Note: every value here is a machine-learned estimate of the named method's result; none was calculated or measured. Some random noise has been added.

The entry for the dopant-decorated vacancy Zn2Se2V in silicon records the estimated HSE06 total association energy (energy released when the vacancy and all dopants come together, all species neutral) as 9.1 eV.
Estimated pair stabilization energy (energy saved by combining two neutral defects into a neutral complex) for the nearest-neighbour configuration of Sc at a site normally held by Si and the Al interstitial in SiGe, ordered as zinc blende (the real alloy is random) (estimated HSE06): 3.54 eV.
For the association energy (energy released on pairing, with all species neutral) of a pair of adjacent defects in germanium comprising the W_Ge substitutional defect and one vanadium atom in an interstitial position, estimated HSE06 yields 2.6 eV.
Here the neutral binding energy (referenced to the two isolated neutral defects, positive if pairing is favoured) for In on the Ge sublattice as a nearest neighbour of the Al_Si substitutional defect in SiGe, ordered as zinc blende (the real alloy is random) is given by estimated HSE06 as 0.3 eV.
Estimated HSE06 | an interstitial Ni atom held at a monovacancy with four Sn substituted in its first shell in Si (Fd-3m) | capture energy (drop in energy on adding one neutral interstitial to the neutral cluster) | about 1.2 eV
Next is a dopant-vacancy complex of composition ZnNV in silicon, where estimated HSE06 puts the full dissociation energy (cost of separating the cluster into a vacancy and individual dopants, all neutral) at 4.1 eV.
The entry for S at an interstitial site in the first coordination shell of the Cu interstitial in Si (Fd-3m) records the estimated HSE06 neutral-pair binding energy (positive when the pair is more stable than its separate neutral parts) as about 0.67 eV.
[estimated HSE06] The pair binding energy (energy of the isolated neutral defects minus that of the neutral pair) for O on the Si sublattice directly beside substitutional S in silicon is 2.7 eV.
System: a single O interstitial paired with Cd occupying one Ge site at nearest-neighbour distance in germanium; functional: estimated HSE06; binding energy (drop in energy from two distant neutral defects to one neutral pair): about 0.53 eV.
In estimated HSE06, the neutral-state binding energy associated with the nearest-neighbour pair of a single Nb interstitial and substitutional vanadium in Ge (Fd-3m) is about 2.0 eV.
